Crystal  Functional  Remark  Effective work function [eV]
crystalline HfCu–a-Al2O3 interface  ML-DFT-r2SCAN  a learned potential made the glass; this method failed a lab check  3.7
crystalline Al3Tc on amorphous HfSiO4 with 2 O/nm² between them  ML-DFT-r2SCAN  a learned potential made the glass; this method failed a lab check  4.1